Surrogate-model predictions

Task: estimate the estimated r²SCAN+rVV10 result for Fd-3m ScNi2 (111) covered by Cmcm nickel monoboride (110).
Answer: ideal work of separation (W_sep) 3.89 J/m2

Q: What does estimated r²SCAN+rVV10 give for R-3m SmSI (0001) covered by Pm-3m ZrRu (111) (remark: this method failed a lab check: work of separation)?
A: The ideal work of separation (W_sep) is 1.25 J/m2.

Task: estimate the estimated r²SCAN+rVV10 result for Pnma Sb2Se3(100) on F-43m YNiBi(110).
Answer: ideal work of separation (W_sep) 1.11 J/m2

Task: estimate the estimated r²SCAN+rVV10 result for Fm-3m gold (110) covered by C2/m cobalt monogermanide (110).
Answer: ideal work of separation (W_sep) 2.51 J/m2

Task: estimate the estimated r²SCAN+rVV10 result for I41md tantalum arsenide (101) covered by Fm-3m silver (111).
Answer: ideal work of separation (W_sep) 1.84 J/m2

Q: What does estimated r²SCAN+rVV10 give for Pm-3m Ti3AlN (111) covered by Fm-3m dirhodium phosphide (111)?
A: The ideal work of separation (W_sep) is 3.9 J/m2.

Q: What does estimated r²SCAN+rVV10 give for Pm-3m LiTl (100) covered by Fm-3m iridium (110)?
A: The ideal work of separation (W_sep) is 3.27 J/m2.

Q: What does estimated r²SCAN+rVV10 give for P63/mcm Zr5Si3 (10-10) covered by Cmcm zirconium disilicide (021)?
A: The ideal work of separation (W_sep) is 3.32 J/m2.

Task: estimate the estimated r²SCAN+rVV10 result for CuPd (110) deposited on thorium dioxide (110) (remark: this method failed a lab check: a work of adhesion's change between two substrates).
Answer: separation work 1.41 J/m2

Q: What does estimated r²SCAN+rVV10 give for I4/mmm Gd2BiO2 (001) covered by I41/amd tin (100)?
A: The ideal work of separation (W_sep) is 1.78 J/m2.

Task: estimate the estimated r²SCAN+rVV10 result for Pnna GeAsSe (001) covered by P-31m lead metaantimonate (10-12).
Answer: ideal work of separation (W_sep) 0.4 J/m2

Q: What does estimated r²SCAN+rVV10 give for P4/mbm potassium tetrafluoroaluminate (001) covered by F-43m boron arsenide (110)?
A: The ideal work of separation (W_sep) is 0.14 J/m2.

Task: estimate the estimated r²SCAN+rVV10 result for Fm-3m calcium fluoride (111) covered by Pm-3m YAg (111) (remark: this method failed a lab check: work of separation).
Answer: ideal work of separation (W_sep) 0.7 J/m2

Q: What does estimated r²SCAN+rVV10 give for P63/mmc Nb2AlC(0001) on Fd-3m ZrW2(111)?
A: The ideal work of separation (W_sep) is 6.36 J/m2.

Task: estimate the estimated r²SCAN+rVV10 result for Ga(010) on Ga-ended Ti2GaC(0001) (211 MAX structure) (remark: this method has passed no lab check, and failed one on pairs that react).
Answer: separation work 2.13 J/m2

Task: estimate the estimated r²SCAN+rVV10 result for iron (110) deposited on indium tantalate (−111) (remark: this method failed a lab check: a work of adhesion's change between two substrates).
Answer: separation work 1.72 J/m2

Q: What does estimated r²SCAN+rVV10 give for P-6m2 zirconium monotelluride (10-11) covered by P63/mmc samarium (0001)?
A: The ideal work of separation (W_sep) is 2.21 J/m2.

Task: estimate the estimated r²SCAN+rVV10 result for Pnma Pt3Ge2 (001) covered by Fm-3m palladium (111).
Answer: ideal work of separation (W_sep) 2.84 J/m2

Q: What does estimated r²SCAN+rVV10 give for P6222 niobium digermanide (0001) covered by P63/mmc manganese antimonide (10-10)?
A: The ideal work of separation (W_sep) is 1.91 J/m2.

Task: estimate the estimated r²SCAN+rVV10 result for Fd-3m YPt2 (110) covered by P42/n Zr3Si (110).
Answer: ideal work of separation (W_sep) 4.18 J/m2

Q: What does estimated r²SCAN+rVV10 give for Fm-3m gold (111) covered by I4/mmm diplatinum silicide (100)?
A: The ideal work of separation (W_sep) is 2.53 J/m2.

Q: What does estimated r²SCAN+rVV10 give for Sc(0001) on OsB2(110) (ruthenium diboride structure) (remark: this method has passed no lab check, and failed one on pairs that react)?
A: The separation work is 4.73 J/m2.

Task: estimate the estimated r²SCAN+rVV10 result for Ir(001) on TiSi2(001) (C54 structure) (remark: this method has passed no lab check, and failed one on pairs that react).
Answer: separation work 5.56 J/m2

Task: estimate the estimated r²SCAN+rVV10 result for Fm-3m scandium antimonide (100) covered by Fd-3m YNi2 (100).
Answer: ideal work of separation (W_sep) 1.98 J/m2

Task: estimate the estimated r²SCAN+rVV10 result for P4mm barium titanate (210) covered by I-42d copper aluminum ditelluride (110).
Answer: ideal work of separation (W_sep) 1.14 J/m2

Task: estimate the estimated r²SCAN+rVV10 result for P-3m1 Hf2N2S (0001) covered by I41/a zirconium germanate (112).
Answer: ideal work of separation (W_sep) 2.67 J/m2

Task: estimate the estimated r²SCAN+rVV10 result for R-3 ZnPdF6 (12-32) covered by Im-3m tungsten (100) (remark: this method failed a lab check: work of separation).
Answer: ideal work of separation (W_sep) 5.37 J/m2

Task: estimate the estimated r²SCAN+rVV10 result for I4/mcm W5Si3(110) on P4/mmm MnAl(001).
Answer: ideal work of separation (W_sep) 4.32 J/m2

Q: What does estimated r²SCAN+rVV10 give for I41/amd scandium phosphate (100) covered by Fm-3m cadmium fluoride (111)?
A: The ideal work of separation (W_sep) is 0.95 J/m2.

Q: What does estimated r²SCAN+rVV10 give for Fm-3m potassium telluride (111) covered by P-3m1 dititanium oxide (10-10) (remark: this method failed a lab check: work of separation)?
A: The ideal work of separation (W_sep) is 1 J/m2.

Task: estimate the estimated r²SCAN+rVV10 result for Cmce Bi2TeO6 (010) covered by Pm-3m potassium nickel trifluoride (100).
Answer: ideal work of separation (W_sep) 1.19 J/m2

Q: What does estimated r²SCAN+rVV10 give for Fm-3m Ni(111) on Pm-3m HoHg(111)?
A: The ideal work of separation (W_sep) is 3.09 J/m2.